{"formula": "Cd2HgTe4S2(010)", "sg": "P1, #1", "xc": "ML-r²SCAN", "surface energy γ [J m-2]": 0.22}
{"formula": "Sr2Fe2Sn2N", "sg": "C2/m, #12", "xc": "ML-r²SCAN", "estimated E_gap [eV]": 0.00}
{"formula": "BaSrAg5Pd5", "sg": "P21/c, #14", "xc": "ML-r²SCAN", "ΔHf [eV/atom]": -0.34}
{"formula": "BaGa on an a-SiO2 substrate", "xc": "ML-r²SCAN", "remark": "a learned potential made the glass; this method failed a lab check", "effective gate work function φm,eff [eV]": 2.79}
{"formula": "Ba2TaSbP2", "sg": "Pnma, #62", "case": "substitutional Se on the Sb site, in the growth regime where the defect forms most readily", "xc": "ML-r2SCAN with HSE06 band edges", "remark": "further charges may be stable", "E_form (EF at midgap) [eV]": 0.63}
{"formula": "ZrAgZnSn", "sg": "Pmmm", "xc": "ML-r²SCAN", "ΔHf [eV/atom]": -0.29}
{"formula": "Sr3SiO5(110) (P4/ncc) on ZrS2(0001) (P-3m1)", "xc": "ML-r2SCAN+rVV10 with HSE06 band edges", "VBM of the film relative to the substrate [eV]": 0.22}
{"formula": "ScAl3(100) (Pm-3m) on top of SiO2(001) (I-42d)", "xc": "ML-r2SCAN+rVV10", "remark": "this method failed a lab check", "work of separation [J m-2]": 1.92}
{"formula": "hafnium dinitride (HfN2)", "sg": "P6222, #180", "xc": "ML-r²SCAN", "estimated E_gap [eV]": 1.04}
{"formula": "CaCu2Ge2", "sg": "I4/mmm, #139", "xc": "ML-r²SCAN", "electrical resistivity at 300 K [uOhm cm]": 10.2}
{"formula": "vanadium (V)", "sg": "I-43m, #217", "case": "La in dilute solid solution", "xc": "ML-r²SCAN", "solution energy referenced to the solute's elemental chemical potential [eV]": 3.42}
{"formula": "InGaSeS2", "sg": "Cmc21, #36", "case": "temperature: 300", "xc": "ML-r²SCAN", "mean κ_lat at 300 K with no phonon–isotope scattering (r2SCAN phonon BTE) [W m⁻¹ K⁻¹]": 4.6}